ML estimates for real and hypothetical materials (not simulated directly):

Formula  Space group  Case  Functional  Remark  Result
amorphous P10Te59Se31  -  -  ML-r2SCAN+rVV10  a learned potential made the glass  density 5.11 g/cm³
LiBeP(110)  F-43m  from the bulk band edges  ML-r2SCAN+rVV10  -  ionization potential 4.33 eV